Estimates, from a fitted model

# ML-estimated band gap [electron-volts]; ML-estimated volume per atom [Å³]; ML-estimated Young's modulus [GPa]; ML-estimated bulk modulus B [gigapascals]; ML-estimated melting temperature [kelvin]
Lu2Co2S2O3, 1.57 14.30 136 105 1823
Li4La2In4Si2O15, 4.52 12.11 132 108 1707
Mn2SiS3.9Te0.1, 2.77 20.3 70 56 1402
NaSrAlSe3, 3.46 26.6 44.6 32.3 1221
EuAs3C3NClO13, 2.94 15.58 42.2 33.6 814
NdCdTeO, 1.99 22.8 73 63 1560
CuGe0.7Sn1.3S4, 1.17 21.5 52 38.1 914
Sm0.98Nd0.02YS3, 2.17 22.8 90 79 1829